Task: estimate the ML-r2SCAN+rVV10 with HSE06 band edges result for Si on Ga's site in BiIn2GaS6 in P21/m (remark: further charges may be stable).
Answer: trap level Et − Ev (1+/0) 2.6 eV